Crystal; Symmetry; Case; Theory; Electron effective mass [m_e]
RbNiW₂O₈; P3̄, No. 147; -; ML-r2SCAN+U; 6.8
K3B3Te2AsHO14; Cc; -; ML-DFT (r2SCAN); 1.43
NiZrSnO₆; P2₁2₁2₁, No. 19; -; ML-r2SCAN+U; 3.1
BaCa₂S₃; P3̄m1, No. 164; -; ML-DFT (r2SCAN); 0.46
Ca5Hg5N5ClF4; P-421m; -; ML-DFT (r2SCAN); 0.42
Rb₄TiGeH₁₂O₁₂; P6₃, No. 173; -; ML-DFT (r2SCAN); 13.8
Sm₂UZnWO₁₀; P1̄, No. 2; -; ML-DFT (r2SCAN); 18.0
Na2LaYS4O16; P-1; -; ML-DFT (r2SCAN); 35
Ca₂Er₆Mg₃Cr₄Se₂₀; P1̄, No. 2; -; ML-r2SCAN+rVV10; 1.68
Mg₄Zn₂Fe₃P₃O₁₈; P4₁2₁2, No. 92; -; ML-r2SCAN+U; 23.5
CeNp₂TlAg₂S₆; P3̄, No. 147; -; ML-r2SCAN+rVV10; 5.8
Cs3RbMo2O8; P-3m1; -; ML-DFT (r2SCAN); 3.9
Pa₄SiSn₈PbO₂₁; Pmn2₁, No. 31; -; ML-r2SCAN+U+rVV10; 11.5
HfAgPb₂O₅; P1, No. 1; -; ML-DFT (r2SCAN); 1.17
NaSbSe₂; C2/c, No. 15; -; ML-r2SCAN+rVV10; 0.31
CsErCoAgH₈; C2, No. 5; -; ML-DFT (r2SCAN); 1.09
C₆H₆F₂O; P2₁/c, No. 14; -; ML-r2SCAN+rVV10; 4.7
LiFeAlH₆; P6₃, No. 173; -; ML-DFT (r2SCAN); 1.06
KLiHfO₃; Cmcm, No. 63; -; ML-DFT (r2SCAN); 0.81
YAtF₂; R3̄m, No. 166; -; ML-r2SCAN+rVV10; 1.05
Cs2NaAt3; P1; -; ML-r2SCAN+rVV10; 0.31
P₂₂H₃₂N₂CuO₁₀; P1, No. 1; -; ML-r2SCAN+rVV10; 21.6
ZnSbON; Pmc2₁, No. 26; -; ML-DFT (r2SCAN); 0.58
Ir(HF2)F4; C2/m; -; ML-r2SCAN+rVV10; 24.3
Mg₂SnS₄; P4₁2₁2, No. 92; -; ML-r2SCAN+rVV10; 0.47
Ac₅La₂Y₃Ga₅N₁₅; P1, No. 1; -; ML-r2SCAN+rVV10; 0.87
TiVSe₃; R3̄, No. 148; -; ML-r2SCAN+rVV10; 2.14
CuGa3Se2Te2; C222; carriers: electrons; ML-HSE06 with spin-orbit coupling where it matters, over all directions; 0.126
SrAcAlTiO6; P42/mmc; -; ML-DFT (r2SCAN); 1.49
CsTaF₆; R3̄, No. 148; -; ML-DFT (r2SCAN); 22.3
GdAgW₂O₈; P1̄, No. 2; -; ML-DFT (r2SCAN); 2.58
FrK2NbTe4; Pc; -; ML-r2SCAN+rVV10; 1.40